| formula | symmetry | case | theory | remark | result |
|---|---|---|---|---|---|
| a-AsSbSe (atomic ratio As:Sb:Se = 10:62:28) | - | - | ML-r2SCAN+rVV10 | a learned potential made the glass | formation energy E_f 0.0 eV/atom |
| SrCa2Ge4 | Immm | - | ML-r2SCAN | - | bare plasma frequency ω_pl 3.5 eV |
| In0.1875Ga0.8125As0.0625Sb0.9375/InAs0.375P0.625 on AlSb(001) | - | - | ML-HSE06 with spin–orbit coupling | this method failed a lab check | valence band offset of In₀.₁₈₇₅Ga₀.₈₁₂₅As₀.₀₆₂₅Sb₀.₉₃₇₅ with respect to InAs₀.₃₇₅P₀.₆₂₅ 0.6 eV |
| monoclinic TiTeSe₂O₈ | P2₁ | - | ML-r2SCAN | - | optical dielectric constant calculated with r2SCAN 4.4 |
| a-Zn₂₄Si₁₆.₃La₂.₆O₅₀.₂N₆.₉ | - | - | ML-r2SCAN | a learned potential made the glass | energy of formation -2.3 eV/atom |
| ScRh2Ge2 | I4/mmm | Rh and Ge on each other's sites, charge: 0 | ML-r2SCAN | - | formation energy of a close antisite pair 2.3 eV |
| Mo3Pd2Ir3 | Immm | - | ML-r2SCAN | - | ΔH_f -0.2 eV/atom |
| monoclinic Y₂Mo₂WN₈ | C2/c | - | ML-HSE06 | - | estimated band-gap energy 2.8 eV |
| triclinic La₈Tl₇RhO₂₄(021) | P1̄ | - | ML-r2SCAN | - | IP 5.0 eV |
| rhombohedral HfFe₉NiH₆ | R3̄c | - | ML-r2SCAN | - | ΔH_f 0.0 eV/atom |
| orthorhombic Sc₃Al₉NiRh₃ | Cmcm | - | ML-r2SCAN, quasi-harmonic to first order | - | direction-averaged linear expansion coefficient α_L(300 K) computed with the r2SCAN functional 10 ×10⁻⁶ K⁻¹ |
| monoclinic PbVSiO₅ | C2/c | - | ML-r2SCAN+U | - | G 57 GPa |
| monoclinic ordered RuSn₀.₅Ge₀.₅O₄ | C2/m | - | ML-r2SCAN+U | - | electron effective mass m* 2.3 m0 |
| bct In | - | dilute Ir solute | ML-r2SCAN | - | heat of solution ΔH_sol from the pure element 0.8 eV |
| orthorhombic GeSe₂ | Fdd2 | As atom occupying a Ge lattice site (As_Ge) | ML-DD-RSH-CAM | further charges may be stable | acceptor ionization energy (0/-) 1.9 eV |
| monoclinic MgAl₃GaSi₃O₁₂ | C2/m | - | ML-r2SCAN | - | ΔH_f -2.9 eV/atom |
| monoclinic CsThSe₂Cl(011) | P2₁/m | from the bulk band edges | ML-r2SCAN+rVV10 | - | IP 5.6 eV |
| Ba₃Co/a-SiO₂ stack | - | - | ML-r2SCAN | a learned potential made the glass | rigid work of separation 2.6 J/m2 |
| In₀.₅Al₀.₃₇₅Ga₀.₁₂₅As₀.₄₃₇₅Sb₀.₅₆₂₅/AlₓGa₁₋ₓSb (x = 0.625) heterostructure grown on InAs(001) | - | - | ML-HSE06 with spin–orbit coupling | this method failed a lab check | valence band offset of In₀.₅Al₀.₃₇₅Ga₀.₁₂₅As₀.₄₃₇₅Sb₀.₅₆₂₅ with respect to Al₀.₆₂₅Ga₀.₃₇₅Sb -0.1 eV |
| NaCl-type LiI(100) on top of rhombohedral NaLuS₂(101̄4) | - | - | ML-r2SCAN+rVV10 with HSE06 band edges | - | valence band offset of LiI with respect to NaLuS₂ -0.1 eV |
| ZnS | P3m1 | Pm on Zn's site | ML-HSE06 | further charges may be stable; 4f levels left out | (+/0) donor level above the valence band 3.3 eV |
| Na2VO(SO4)2 | P212121 | - | ML-r2SCAN+U | - | bulk modulus 39 GPa |
| a-GeSeS (atomic ratio Ge:Se:S = 11:51:38) | - | - | ML-r2SCAN | a learned potential made the glass | ε(0) 6.4 |
| tetragonal Mg₂HgBeSe₄ | I4̄2m | Al atom occupying a Mg lattice site (Al_Mg), in the growth that favours it most | ML-r2SCAN+rVV10 with HSE06 band edges | further charges may be stable | midgap formation energy -0.2 eV |